## orthorhombic CuGaSeS (I2$_{1}$2$_{1}$2$_{1}$, orthorhombic), F$_{\mathrm{Se}}$
ML-r²SCAN with HSE06 band edges results
remark: further charges may be stable
transition level above valence band (0/-1): 1.2 eV

## orthorhombic Na$_{2}$PtO$_{3}$ (Cmc2$_{1}$, orthorhombic)
ML-r²SCAN results
static dielectric constant: 8

## I-42d ZnGeP2(100) on F-43m CuI(110)
ML-r²SCAN+rVV10 results
remark: this method failed a lab check
work of separation: 0.7 J/m²

## trigonal Cu$_{11}$As (P$\bar{3}$m1, trigonal), (0001) surface plane
ML-r²SCAN results
surface energy: 1.1 J/m²

## glassy 53.8Nb$_{2}$O$_{5}$-24.6SrO-13.8ZrO$_{2}$-7.7SiO$_{2}$ (mol%)
ML-r²SCAN results
remark: a learned potential made the glass
static dielectric constant: 20

## aragonite-type samarium orthoborate, (010) surface plane, from the bulk band edges
ML-r²SCAN+U results
remark: 4f levels left out
ionization energy: 6.6 eV

## rhombohedral La$_{2}$Zn$_{7}$PdPt$_{6}$ (R3, rhombohedral), (10$\bar{1}$4) surface plane
ML-RPBE results
adsorption energy of C by RPBE: 3.1 eV

## U6Tl3As9Se10S5 (P63/mmc)
ML-r²SCAN results
bulk modulus: 35 GPa

## cubic La$_{2}$Zr$_{2}$O$_{7}$(110)/orthorhombic Cu$_{2}$CdSiS$_{4}$(110) stack
ML-r²SCAN+rVV10 results
remark: this method failed a lab check
work of separation: 0.6 J/m²

## monoclinic CrSe$_{2}$ (chromium diselenide) (C2, monoclinic), (010) surface plane
ML-r²SCAN results
work function: 5.7 eV

## orthorhombic Cd$_{2}$SnO$_{4}$ (dicadmium stannate) (Pbam, orthorhombic)
ML-r²SCAN results
bulk modulus: 156 GPa

## cubic Y$_{4}$Mg$_{21}$SnPd$_{3}$Rh (F$\bar{4}$3m, cubic), Sn and Rh on each other's sites, charge: 0
ML-r²SCAN results
energy to exchange two nearby atoms: 0.7 eV

## rhombohedral K$_{3}$LaSi$_{2}$O$_{7}$ (R3m, rhombohedral)
ML-r²SCAN results
hole mass: 4 m_e

## double-layer NbOsTe$_{4}$
ML-r²SCAN+rVV10 results
remark: this method failed a lab check
work of separation: 0.37 J/m²

## glassy Sb$_{11}$S$_{89}$
ML-r²SCAN+rVV10 results
remark: a learned potential made the glass
density: 2.5 g/cm³

## cubic SrPtGa (P2$_{1}$3, cubic), V$_{\mathrm{Sr}}^{0}$, Sr-rich
ML-r²SCAN results
formation energy: 3.3 eV

## Co(0001)/Ti-terminated Ti$_{3}$SiC$_{2}$(0001) stack
ML-r²SCAN+rVV10 results
remark: this method failed a lab check
work of separation: 4.9 J/m²

## CaTl2P2 (P63/mmc), Si on P's site, in the growth that favours it most
ML-r²SCAN with HSE06 band edges results
remark: further charges may be stable
formation energy with Fermi level in mid gap: 0.7 eV

## monoclinic Cs$_{2}$NaNiF$_{6}$ (C2/m, monoclinic)
ML-r²SCAN+U results
hole mass: 13 m_e

## Ag2PbGeS4 (Ama2)
ML-HSE results
electronic permittivity: 7.1

## SrHfO$_{3}$/SrSnO$_{3}$ heterojunction, (001) orientation, at the in-plane lattice constant of AgNbO$_{3}$
an ML model of a dielectric-dependent hybrid + spin-orbit coupling results
remark: this method failed a lab check
hole barrier from the first layer into the second: 0.3 eV

## glassy B$_{30}$N$_{25}$H$_{45}$ (2.270 g/cm3)
ML-r²SCAN results
remark: a learned potential made the glass
static dielectric constant: 6.6

## Hg8Mg3NiSe12 (P1)
ML-r²SCAN+rVV10 results
predicted band gap: 0.1 eV

## Mo2Se (P4/nmm)
ML-r²SCAN+D4 results
formation energy: -0.2 eV per atom